# Output of a DFT surrogate (not calculations)

Pm-3m Ba3SnO(100) on F-43m ZnTe(100) by ML-r2SCAN+rVV10 (remark: this method failed a lab check) -> work of separation (WoS) 1.36 J/m^2